Estimated by a model fitted to DFT

estimated r2SCAN+rVV10 run on rhombohedral Ni3S2(10-11)/cubic MgAg(100) interface finished: ideal work of separation (W_sep) = 1.76 J m⁻²
estimated r2SCAN+rVV10 run on cubic Ba3SnO(100)/monoclinic CoGe(001) interface finished: ideal work of separation (W_sep) = 2.14 J m⁻²
estimated r2SCAN+rVV10 run on L12 NbIr3(110)/orthorhombic HfGeTe4(010) interface (remark: this method failed a lab check: work of separation) finished: ideal work of separation (W_sep) = 2.43 J m⁻²
estimated r2SCAN+rVV10 run on tetragonal NiF2(100)/cubic CaS(100) interface finished: ideal work of separation (W_sep) = 0.52 J m⁻²